amorphous Ta86Ti14 oxide by ML-r²SCAN with HSE06's shift (remark: a learned potential made the glass; this method failed a lab check) -> predicted Tauc band gap 4.5 eV
Na3SiTe3 (space group P21/c), (112) surface by ML-r²SCAN -> surface formation energy 0.2 J m⁻²